{"formula": "Bi5 Cu3 Se1", "sg": "P3m1", "xc": "ML-PBEsol", "estimated band gap Eg [eV]": 0.00}
{"formula": "Ca1 Cu15 Y2", "sg": "Pm", "xc": "ML-r2SCAN", "ρ(300 K) [μΩ cm]": 16.2}
{"formula": "Be5Au on Ge(110)", "xc": "ML-r2SCAN with HSE06 band edges", "remark": "this method failed a lab check", "n-type Schottky barrier [eV]": 0.60}
{"formula": "BaPtBi", "sg": "P63/mmc", "case": "(10-10) surface", "xc": "an ML model of the study of adsorption in HSE06 (starting from r2SCAN's structures)", "N adsorption energy (HSE06) [eV]": 1.19}